| Compound | Functional | Remark | Result |
|---|---|---|---|
| Ti₂Pd/InGaAs₂(110) | ML-r²SCAN with HSE06 band edges | this method failed a lab check | Schottky barrier Φn -0.2 eV |
| non-crystalline Hf₀.₈₆La₀.₁₄O₁.₄N₀.₃₅ | ML-r²SCAN+rVV10 | a learned potential made the glass | ΔEf -3.3 eV/atom |